amorphous S52Sc48 oxide by an ML model of a learned potential => ρ_mass 3.22 g/cm^3
triclinic Ta4SnPPbCS2 (P1) by ML-r2SCAN => bulk modulus K 89 GPa